Estimates from a network trained on simulations for real and hypothetical materials.

CuYb (Pnma); ML-DFT-r2SCAN; interband ε2 (0.5 eV) 92
Au₃Zr₄ (I4/mmm); ML-DFT-r2SCAN; interband ε2 (0.5 eV) 33.9